Output of a DFT surrogate for real and hypothetical materials (not simulated directly):

monoclinic Ge₂H₁₀F₁₀N₂Al₂ [C2/c] was studied in ML-r²SCAN+rVV10 (remark: without LO-TO splitting), where its top optical phonon equals 3613 cm⁻¹.

Within ML-DFT (r2SCAN), hexagonal V₂As₂C [P6₃/mmc] (remark: without LO-TO splitting) is found to have a top optical phonon of 775 cm⁻¹.

monoclinic sodium cobalt chloride Na₃CoCl₅ [C2/m] was studied in ML-r²SCAN+U+rVV10 (remark: without LO-TO splitting), where its top optical phonon equals 301 cm⁻¹.

Na3AsS4 [I-43m] was studied in ML-DFT (r2SCAN) (remark: without LO-TO splitting), where its top optical phonon equals 406 cm⁻¹.